Within ML-r2SCAN+U, PdNiRbF6 in C2 is found to have a hole effective mass of 24.5 mₑ.
Within ML-r2SCAN, TbTeF in P4/nmm is found to have a hole effective mass of 0.42 mₑ.